Values estimated by a neural network for real and hypothetical materials (not simulated directly).

| crystal | symmetry | method | ΔE(VB1–VB2) [eV] |
|---|---|---|---|
| ZnIn2I2F2 | C2/m | ML-r²SCAN+rVV10 | 0.518 |
| K5AgP2 | P63/mmc, #194 | ML-r²SCAN+rVV10 | 0.000 |
| Se7H8N2In3Cr | P-1 | ML-r²SCAN+rVV10 | 0.065 |
| C5H8N4O3 | P21, #4 | ML-r²SCAN+rVV10 | 0.004 |
| RaGeO3 | P63/mmc | ML-r2SCAN | 0.004 |
| K3SbO(CO3)(O2)2 | Cm, #8 | ML-r2SCAN | 0.119 |
| NaCd3Br7 | C2/m | ML-r²SCAN+rVV10 | 0.004 |
| RbAlH4 | Pnma, #62 | ML-r2SCAN | 0.003 |
| La2Sc2Ag4W3S15 | Pmn21, #31 | ML-r²SCAN+rVV10 | 0.001 |
| SrLaUN4 | I4mm, #107 | ML-r2SCAN | 0.146 |
| C14H16Br2Pt2O6 | P-1 | ML-r²SCAN+rVV10 | 0.107 |
| Rb2MgP2S6 | P31c, #159 | ML-r²SCAN+rVV10 | 0.051 |
| Mg4MnSe5 | C2/m | ML-r²SCAN+rVV10 | 0.019 |
| NaPrTe2 | R-3m | ML-r²SCAN+rVV10 | 0.002 |
| C15H15Cl3O | P21, #4 | ML-r²SCAN+rVV10 | 0.001 |
| Sn4TiO6 | Cc, #9 | ML-r2SCAN | 0.175 |